Estimated by a model fitted to DFT

{"compound": "Ti(0001)/tetragonal zirconia-structured HfO2(001)", "method": "ML-predicted r2SCAN+rVV10", "remark": "this method failed a lab check: a work of adhesion's change between two substrates", "ideal work of separation (W_sep) [J m-2]": 3.07}